- orthorhombic Nb2Pt3(110) surface (space group Immm): ML-RPBE hydrogen adsorption energy calculated with the RPBE functional -0.56 eV
- amorphous Hf0.64Ba0.25Ti0.11O1.75: ML-r2SCAN with HSE06's shift (remark: a learned potential made the glass; this method failed a lab check) estimated Tauc gap 4.68 eV
- orthorhombic CoBiP (space group Pmmm): ML-r²SCAN (remark: without LO-TO splitting) highest Γ-point phonon frequency 401 cm⁻¹
- tetragonal Y2Bi7B6As9O35 (space group I-4): ML-r²SCAN r2SCAN-BTE orientationally averaged lattice thermal conductivity at 300 K in the isotopically pure limit 1.17 W m⁻¹ K⁻¹
- tetragonal HfSc2Fe6Ge6 (space group I4/mmm): ML-r²SCAN formation enthalpy -0.35 eV atom⁻¹
- tetragonal Ta3Rh2 (space group P4/mbm), rhodium–tantalum anti-site defect pair, charge: 0: ML-r²SCAN swap energy ΔE_swap for two nearby atoms 1.59 eV
- tetragonal ScZnAl5(112) surface (space group P4/mmm): ML-RPBE nitrogen adsorption energy calculated with the RPBE functional -1.04 eV
- amorphous SiO2/HfO2 stack with an oxide layer whose cations are 75% lithium and 25% germanium: ML-r²SCAN (remark: a learned potential made the glass; this method failed a lab check; the HfO2 is largely crystalline) threshold voltage shift -0.713 V
- cubic Mg(NO3)2 (space group Pa-3): ML-r²SCAN high-frequency dielectric constant 2.34
- rhombohedral Mg2SiO4(31-42) surface (space group R-3), from the bulk band edges: ML-HSE VBM depth below vacuum 7.76 eV
- monoclinic RaLa6Mn3Cu3CO21 (space group P21/m): ML-HSE estimated electronic band gap 1.85 eV
- triclinic Al6VAsSe6O6 (space group P-1): ML-r2SCAN+U formation enthalpy -2.01 eV atom⁻¹
- PbCPH6Cl3 (space group Pm): ML-r2SCAN and r2SCAN+rVV10 static relative permittivity 11.8
- amorphous Fe81B13Zr6: ML-r²SCAN (remark: a learned potential made the glass; the modulus is about 15% above a fully relaxed glass's) Young's modulus 149 GPa
- amorphous SiBBaOxNy (Si:B:Ba = 84:11:5, O:N = 54:46): ML-r2SCAN+rVV10 (remark: a learned potential made the glass) mass density 2.77 g cm⁻³
- orthorhombic K2ZnRhF7 (space group Imma): ML-r²SCAN estimated electronic band gap 2.01 eV
- orthorhombic BaH2TeO2Br4 (space group Pmn21): ML-r²SCAN bulk modulus K 17.0 GPa
- cubic HfO2(111)/rhombohedral NaRhO2(0001): ML-r2SCAN+rVV10 with HSE06 band edges barrier height for holes going from HfO2 to NaRhO2 -4.29 eV
- P42/nmc HfO2(001) on P-3m1 HfS2(0001): ML-r2SCAN+rVV10 with HSE06 band edges barrier height for holes going from HfO2 to HfS2 -1.89 eV
- amorphous As60Mg40 oxynitride with 11% N: ML-r²SCAN (remark: a learned potential made the glass) formation energy E_f -2.13 eV atom⁻¹
- tetragonal RbGa2Al5O2N6 (space group I-4m2): ML-r2SCAN+rVV10 bulk modulus K 156 GPa
- rhombohedral LiLa2Ag3(01-15) surface (space group R-3m): ML-r²SCAN surface energy per unit area 0.81 J m⁻²
- amorphous Sb47Te38P11S4: ML-r²SCAN (remark: a learned potential made the glass) DC dielectric constant 41.8
- amorphous As54Ge34Zn12: ML-r²SCAN (remark: a learned potential made the glass) DC dielectric constant 19.5
- tetragonal La11Y2Mg9Ag5Rh2 (space group P4/mbm): ML-r²SCAN intraband plasma frequency 2.18 eV
- triclinic Th10Zr5CO32 (space group P-1): ML-GGA-PBEsol formation enthalpy -3.50 eV atom⁻¹
- orthorhombic CaAuSeCl (space group Pmc21): ML-HSEsol static relative permittivity 8.4
- rhombohedral MgHfGe3O9(0001) surface (space group R-3): ML-r²SCAN VBM depth below vacuum 6.00 eV
- orthorhombic Ca2RuSi (space group Amm2): ML-r²SCAN formation enthalpy -0.38 eV atom⁻¹
- Ru with Fe in solid solution (600 K): ML-r²SCAN free energy of grain boundary segregation -0.28 eV
- amorphous AlTiOxNy (Al:Ti = 52:48, O:N = 54:46): ML-r²SCAN (remark: a learned potential made the glass) DC dielectric constant 19.8
- orthorhombic Ca2RuO5(110) surface (space group Pna21), from the bulk band edges: ML-r²SCAN VBM depth below vacuum 4.94 eV